Values estimated by a neural network (not simulated directly):

With ML-r2SCAN, we obtain for the neutral point defect V_Sc in RhPd2CoMn2Sc2 in P-31m (under scandium-rich conditions) a formation energy E_f of 2.98 eV.

With ML-r2SCAN, we obtain for amorphous Y58As30La12 oxide (remark: a learned potential made the glass) an estimated band gap Eg including band-tail states of 3.89 eV.